Crystal  Symmetry  System  Method  Result
PbRh₃O₆ (001)  Cmcm  -  ML-RPBE  Ead of Cl using RPBE 0.00 eV
Ni₂SbZn (110)  Fm3̄m  -  an ML model of the study of adsorption in HSE06+D4 (starting from r2SCAN+rVV10's structures)  sulfur adsorption energy E_ads at the HSE06-D4 level -1.36 eV
Y₉In₃N₂ (101̄3)  P3̄m1  -  an ML model of the study of adsorption in HSE06 (starting from r2SCAN's structures)  adsorption energy E_ads of O at the HSE06 level -3.76 eV
Zn2SnSiP4  I-4  (100) surface  an ML model of the study of adsorption in HSE06+D4 (starting from r2SCAN's structures)  ΔE_ads(OH) at the HSE06-D4 level -1.00 eV
Al2SiNi9Au12  P4/mmm  (201) surface  ML-r²SCAN  CH₃ adsorption energy (r2SCAN) 0.35 eV
Mg₃Cu₇NiGe₃Te₁₅ (011̄1)  P3̄m1  -  an ML model of the study of adsorption in HSE06+D4 (starting from r2SCAN's structures)  ΔE_ads(OH) at the HSE06-D4 level -0.08 eV
Al₈Si₂₇N₂₄ (101̄1)  R32  -  an ML model of the study of adsorption in HSE06 (starting from r2SCAN's structures)  adsorption energy E_ads of H at the HSE06 level -1.15 eV
Zn₂IrAl (110)  F4̄3m  -  ML-RPBE  Ead of C using RPBE 3.07 eV
LuRhGe (101)  Pnma  -  ML-r²SCAN  OOH adsorption energy (r2SCAN) 1.62 eV
ScIn2  Cmcm  (100) surface  an ML model of the study of adsorption in HSE06 (starting from r2SCAN's structures)  adsorption energy E_ads of F at the HSE06 level -2.19 eV
TlC₄N₄H₂ (201̄)  C2/c  -  ML-RPBE  Ead of H using RPBE 0.76 eV
Ru₃Al₂Si₂ (041)  Cmmm  -  ML-RPBE  Ead of H using RPBE -0.31 eV